Surrogate-model predictions

ML-r2SCAN+rVV10 run on NiAl(110) on top of BaSnO3(100) (remark: this method failed a lab check: work of separation) finished: ideal work of separation = 2.1 J m-2
ML-r2SCAN+rVV10 run on HfB2(10-11) on top of Ti3SiC2(10-12) finished: ideal work of separation = 4.08 J m-2
ML-r2SCAN+rVV10 run on PrMg2(100) on top of YSe(100) finished: ideal work of separation = 1.12 J m-2
ML-r2SCAN+rVV10 run on V3Sb(110) on top of MgWO4(010) (remark: this method failed a lab check: work of separation) finished: ideal work of separation = 1.97 J m-2
ML-r2SCAN+rVV10 run on Ir2P(110) on top of AlSb(110) (remark: this method failed a lab check: work of separation) finished: ideal work of separation = 2.37 J m-2
ML-r2SCAN+rVV10 run on NiAl(110) on SrVO3(110) (cubic perovskite structure) (remark: this method has passed no lab check, and failed one on pairs that react) finished: ideal work of separation = 1.05 J m-2
ML-r2SCAN+rVV10 run on P63/mmc Re(0001) on I4/mcm Co2B(101) finished: ideal work of separation = 5.2 J m-2
ML-r2SCAN+rVV10 run on Pt2B(0001) on top of Na3As(0001) (remark: this method failed a lab check: work of separation) finished: ideal work of separation = 1.16 J m-2
ML-r2SCAN+rVV10 run on BaZrO3(110) on top of CsCl(110) finished: ideal work of separation = 0.81 J m-2
ML-r2SCAN+rVV10 run on Zr3Te(101) on top of BiTi8O7(010) finished: ideal work of separation = 1.8 J m-2
ML-r2SCAN+rVV10 run on Ti3Al(0001) on top of PtAl(110) finished: ideal work of separation = 4.16 J m-2
ML-r2SCAN+rVV10 run on P6/mmm TiB2(10-11) on Fm-3m Rh(111) finished: ideal work of separation = 4.72 J m-2
ML-r2SCAN+rVV10 run on Pm-3m AuZn(110) on P63/mmc MoS2(0001) (remark: this method failed a lab check: work of separation) finished: ideal work of separation = 0.52 J m-2
ML-r2SCAN+rVV10 run on LaCu2(0001) on top of Sb(0001) finished: ideal work of separation = 1.62 J m-2
ML-r2SCAN+rVV10 run on Pt2Si3(0001) on top of Zr5Al3C(10-11) finished: ideal work of separation = 3.46 J m-2
ML-r2SCAN+rVV10 run on YGe3(010) on top of CuInSe2(101) (remark: this method failed a lab check: work of separation) finished: ideal work of separation = 1.82 J m-2